The following values are all machine-learning estimates of the named functional's results, rather than calculations or measurements. Some random noise has been added.

Within ML-HSE06, the interstitial-to-cluster binding energy for Nb at an interstitial site trapped by a vacancy decorated with three Sn on adjacent substitutional sites in germanium (remark: all defects neutral) comes to 2.5 eV.
Our ML-HSE06 estimate of the interstitial binding energy (relative to the existing neutral cluster and a distant neutral interstitial, positive if bound) for Ge (Fd-3m) containing the C_i defect attached to the vacancy-centred C3V cluster is 4.63 eV.
In ML-HSE06, the pair binding strength (energy by which the neutral pair lies below its separate neutral constituents) associated with the Li_i defect next to interstitial Fe in SiGe, ordered as zinc blende (the real alloy is random) is 1.0 eV.
If ML-HSE06 is used for the defect in silicon made by adding the Au interstitial to a dopant-vacancy complex of composition Sb3V, the resulting trap binding energy (last interstitial only, all species neutral, positive if trapped) is 3.3 eV.
ML-HSE06 | a complex of a monovacancy and substitutional Re at nearest-neighbour separation in germanium | binding energy (drop in energy from two distant neutral defects to one neutral pair) | about 1.9 eV
The ML-HSE06 data give the defect-pair binding energy (all species neutral, positive for attraction) for the Ni interstitial as a nearest neighbour of one H atom in place of a host Ge atom in SiGe, ordered as zinc blende (the real alloy is random) as 3.0 eV.
The entry for germanium containing the Ru interstitial attached to a vacant site bordered by one N in substitutional positions (remark: all defects neutral) records the ML-HSE06 incremental interstitial binding energy as 3.8 eV.
The predicted interstitial trapping energy (energy before capture minus energy after, neutral charge states throughout) for the vacancy-dopant cluster Sb3V in Ge with the F interstitial attached, using ML-HSE06, is 1.3 eV.
Density functional theory with ML-HSE06 puts the binding energy (neutral pair relative to its separate neutral parts, positive if bound) for substitutional Co paired with Ca occupying one Ge site at nearest-neighbour distance in Ge at 1.7 eV.
